Machine-learning estimates, not calculations

We ran ML-predicted r2SCAN+rVV10 on the tetragonal Cu2ZnGeTe4(001)/cubic MgO(100) interface and found that its work of separation is 0.6 J/m².
When Im-3m W(110) on Pm-3m BaMoO3(100) is calculated with ML-predicted r2SCAN+rVV10, the work of separation is 3 J/m².
When the orthorhombic MoGe2(100)/orthorhombic CaSO4(001) interface is calculated with ML-predicted r2SCAN+rVV10 (remark: this method failed a lab check: work of separation), the work of separation is 0.2 J/m².
We ran ML-predicted r2SCAN+rVV10 on the cubic Ta(110)/tetragonal PbTiO3(210) interface (remark: this method failed a lab check: work of separation) and found that its work of separation is 2.7 J/m².
We ran ML-predicted r2SCAN+rVV10 on P63/mmc MoSe2(0001) on I41/a BaMoO4(101) and found that its work of separation is 0.3 J/m².
We ran ML-predicted r2SCAN+rVV10 on the rhombohedral MgPSe3(0001)/monoclinic AlNbO4(001) interface and found that its work of separation is 0.2 J/m².
We ran ML-predicted r2SCAN+rVV10 on the orthorhombic HfSi(110)/TiO2(101) [I4_1/amd] interface (remark: this method failed a lab check: work of separation) and found that its work of separation is 1.3 J/m².
When the cubic Au(111)/cubic CuI(111)B interface is calculated with ML-predicted r2SCAN+rVV10 (remark: this method failed a lab check: work of separation), the work of separation is 0.6 J/m².
When the rhombohedral BaSiF6(10-10)/tetragonal Ba3SiO5(001) interface is calculated with ML-predicted r2SCAN+rVV10, the work of separation is 0.8 J/m².
We ran ML-predicted r2SCAN+rVV10 on Pmn21 AgCu2PS4(010) on P-3m1 SnS2(0001) and found that its work of separation is 0.3 J/m².
When the orthorhombic Ti6Ge5(110)/tetragonal NbAs(001) interface is calculated with ML-predicted r2SCAN+rVV10, the work of separation is 3.8 J/m².
We ran ML-predicted r2SCAN+rVV10 on Pm-3m HfRu(100) on Pm-3m TiRu(111) and found that its work of separation is 4.9 J/m².
When the rhombohedral PtCoO2(01-12)/cubic LaZn(111) interface is calculated with ML-predicted r2SCAN+rVV10, the work of separation is 2.9 J/m².
When the orthorhombic LaYO3(100)/cubic CuI(110) interface is calculated with ML-predicted r2SCAN+rVV10, the work of separation is 1 J/m².
When the cubic Rh(110)/tetragonal PbTiO3(100) interface is calculated with ML-predicted r2SCAN+rVV10 (remark: this method failed a lab check: work of separation), the work of separation is 2.1 J/m².
When the cubic Cr3Si(110)/tetragonal HfO2(100) interface is calculated with ML-predicted r2SCAN+rVV10 (remark: this method failed a lab check: work of separation), the work of separation is 3 J/m².
We ran ML-predicted r2SCAN+rVV10 on the tetragonal SnF4(001)/orthorhombic CaZrO3(010) interface and found that its work of separation is 0.8 J/m².
When La(111) on top of RuB2(110) (ruthenium diboride type) is calculated with ML-predicted r2SCAN+rVV10 (remark: this method has passed no lab check, and failed one on pairs that react), the work of separation is 3.1 J/m².
When Pnma NiSi(001) on Pm-3m VTc(110) is calculated with ML-predicted r2SCAN+rVV10, the work of separation is 4.2 J/m².
When the monoclinic MoO2(10-1)/trigonal SrMg2Bi2(0001) interface is calculated with ML-predicted r2SCAN+rVV10 (remark: this method failed a lab check: work of separation), the work of separation is 1.1 J/m².
We ran ML-predicted r2SCAN+rVV10 on Sc(0001) on Nb2C(0001) (anti-CdI2 structure) (remark: this method has passed no lab check, and failed one on pairs that react) and found that its work of separation is 3.9 J/m².
We ran ML-predicted r2SCAN+rVV10 on P42/mnm IrO2(110) on Pm-3m TmTl(110) and found that its work of separation is 4 J/m².
We ran ML-predicted r2SCAN+rVV10 on P63/mmc MoSe2(0001) on R-3m BaSiF6(11-20) and found that its work of separation is 0.3 J/m².
We ran ML-predicted r2SCAN+rVV10 on TiN(001) on top of Mg-terminated KMgF3(001) (cubic perovskite type) (remark: this method failed a lab check: a work of adhesion's change between two substrates) and found that its work of separation is 0.6 J/m².